the interface of Y0.5Bi0.5InO3 with KTa0.75Sb0.25O3, (001) orientation, at the in-plane lattice constant of SrTiO3 was studied in an ML model of a dielectric-dependent hybrid+SOC (remark: this method failed a lab check), where its conduction band lineup (KTa0.75Sb0.25O3 measured from Y0.5Bi0.5InO3) equals -1.2 eV. the interface of BaSnO3 with BiInO3, (001) orientation, at the in-plane lattice constant of LaScO3 was studied in an ML model of a dielectric-dependent hybrid+SOC (remark: this method failed a lab check), where its valence band lineup (BaSnO3 measured from BiInO3) equals -1.3 eV.